1. orthorhombic magnesium orthostannate (Mg$_{2}$SnO$_{4}$) in #74, Sn/Mg site exchange, charge: 0: ML-r2SCAN energy to exchange two nearby atoms 1.08 eV
2. bilayer SnP$_{2}$S$_{6}$: ML-r2SCAN+rVV10 (remark: this method failed a lab check) work of separation 0.245 J/m²